Surrogate-model predictions

| Compound | Space group | System | Functional | Remark | Result |
|---|---|---|---|---|---|
| alpha-quartz silicon dioxide | - | sodium-on-silicon substitution neighboring a copper-on-silicon substitution | ML-HSE06 | shallow levels aren't counted | donor level (+/0) below E_c 6.67 eV |
| zinc-blende GaAs | F-43m | Ta on Ga's site next to interstitial H | ML-predicted HSE06 | shallow levels aren't counted | acceptor level (0/-) below E_c 0.06 eV |
| wurtzite aluminum nitride | P6_3mc | selenium-on-nitrogen substitution neighboring an arsenic-on-nitrogen substitution | ML-estimated HSE06 | shallow levels aren't counted | donor level (+/0) below E_c 0.42 eV |
| tetragonal STO | - | titanium vacancy neighboring an indium-on-titanium substitution | ML-estimated HSE06 | shallow levels aren't counted | transition level (-/5-) below E_c 2.06 eV |
| theta-aluminum oxide | - | magnesium-on-aluminum substitution neighboring an iron-on-aluminum substitution | ML-HSE06 | shallow levels aren't counted | double acceptor level (-/2-) below E_c 2.04 eV |
| polar orthorhombic hafnia | Pca2_1 | beryllium at an interstitial site neighboring a titanium-on-hafnium substitution | ML-HSE06 | shallow levels aren't counted | triple donor level (3+/2+) below E_c 5.76 eV |
| 4H-SiC | P63mc | Cl on C's site next to Sb on C's site | ML-estimated HSE06 | shallow levels aren't counted | triple donor level (3+/2+) below E_c 1.46 eV |
| disilicon dinitride oxide (Si2N2O) | Cmc2_1 | yttrium-on-silicon substitution neighboring a carbon-on-nitrogen substitution | ML-estimated HSE06 | shallow levels aren't counted | double acceptor level (-/2-) below E_c 2.79 eV |
| zinc-blende GaP | F-43m | Ti on Ga's site next to Ti on Ga's site | ML-estimated HSE06 | shallow levels aren't counted | donor level (+/0) below E_c 1.32 eV |
| h-boron nitride | - | silicon-on-boron substitution neighboring a cadmium-on-boron substitution | estimated HSE06 | shallow levels aren't counted | acceptor level (0/-) below E_c 1.35 eV |
| silicon-I | - | copper at an interstitial site neighboring a substitutional phosphorus dopant | estimated HSE06 | shallow levels aren't counted | donor level (+/0) below E_c 0.4 eV |
| argutite (germania) | - | beryllium at an interstitial site neighboring an oxygen vacancy | ML-predicted HSE06 | shallow levels aren't counted | transition level (2+/0) below E_c 0.14 eV |
| carbon (C) | Fd-3m | substitutional oxygen dopant neighboring a substitutional nitrogen dopant | surrogate HSE06 | shallow levels aren't counted | acceptor level (0/-) below E_c 1.88 eV |
| A-lanthana | - | oxygen interstitial neighboring a tungsten-on-lanthanum substitution | surrogate HSE06 | shallow levels aren't counted | transition level (3+/+) below E_c 3.74 eV |
| molybdenite (molybdenum disulphide) | P6_3/mmc | rhenium-on-molybdenum substitution neighboring a gallium-on-molybdenum substitution | ML-predicted HSE06 | shallow levels aren't counted | double acceptor level (-/2-) below E_c 0.55 eV |
| anatase titania | - | nitrogen-on-oxygen substitution neighboring a gallium-on-titanium substitution | ML-predicted HSE06 | shallow levels aren't counted | transition level (4+/2-) below E_c 1.33 eV |